# Predictions of a model fitted to DFT for possibly hypothetical materials

When Ga2Se3 (010) contacted by Cu (111) is calculated with ML-r2SCAN+rVV10 with HSE06 band edges (remark: this method failed a lab check), the electron Schottky barrier is 0.8 eV.
We ran ML-r2SCAN+rVV10 with HSE06 band edges on cubic ZnS (110) contacted by SrNbO3 (010), coincidence cell 2 (remark: this method failed a lab check) and found that its electron Schottky barrier is 0.7 eV.
When NiCl2 (0001) contacted by TaSe3 (10-1) is calculated with ML-r2SCAN+rVV10 with HSE06 band edges (remark: this method failed a lab check), the electron Schottky barrier is 1.4 eV.
We ran ML-r2SCAN+rVV10 with HSE06 band edges on Ba2Bi2O5 (100) contacted by MgCu2 (111) (remark: this method failed a lab check) and found that its electron Schottky barrier is 0.5 eV.
When ScPdSb (110) contacted by MgAg (100) is calculated with ML-r2SCAN+rVV10 with HSE06 band edges (remark: this method failed a lab check), the electron Schottky barrier is 0.4 eV.
When NaH (100) contacted by Pb (100) is calculated with ML-r2SCAN+rVV10 with HSE06 band edges (remark: this method failed a lab check), the electron Schottky barrier is 2.7 eV.
When Pnma PtSi(101) on I4/mcm KInTe2(100) is calculated with ML-r2SCAN+rVV10 with HSE06 band edges (remark: this method failed a lab check), the electron Schottky barrier is 0.3 eV.
We ran ML-r2SCAN+rVV10 with HSE06 band edges on CaO2H2 (0001) contacted by TbHg (110) (remark: this method failed a lab check; 4f levels left out) and found that its electron Schottky barrier is 0.9 eV.
When AlN (10-10) contacted by PrHg (110) is calculated with ML-r2SCAN+rVV10 with HSE06 band edges (remark: this method failed a lab check; 4f levels left out), the electron Schottky barrier is 2.6 eV.
We ran ML-r2SCAN+rVV10 with HSE06 band edges on AlSb (111)B contacted by YH2 (111) (remark: this method failed a lab check) and found that its electron Schottky barrier is 0.9 eV.
We ran ML-r2SCAN+rVV10 with HSE06 band edges on SmSF (001) contacted by NbIr (110) (remark: this method failed a lab check; 4f levels left out) and found that its electron Schottky barrier is -0.2 eV.
We ran ML-r2SCAN+rVV10 with HSE06 band edges on P-6m2 WN(10-12) on Pm-3m PbTiO3(110) (remark: this method failed a lab check) and found that its electron Schottky barrier is 0.2 eV.
We ran ML-r2SCAN+rVV10 with HSE06 band edges on Ta2O5 (100) contacted by Zr (10-11) (remark: this method failed a lab check) and found that its electron Schottky barrier is 0.4 eV.
We ran ML-r2SCAN+rVV10 with HSE06 band edges on HfS2 (0001) contacted by Ni2B (110) (remark: this method failed a lab check) and found that its electron Schottky barrier is 0.3 eV.
We ran ML-r2SCAN+rVV10 with HSE06 band edges on CaTa4O11 (11-22) contacted by hexagonal NbN (10-11) (remark: this method failed a lab check) and found that its electron Schottky barrier is 0.7 eV.
When Cs2TeCl6 (110) contacted by CoB (001) is calculated with ML-r2SCAN+rVV10 with HSE06 band edges (remark: this method failed a lab check), the electron Schottky barrier is 0.9 eV.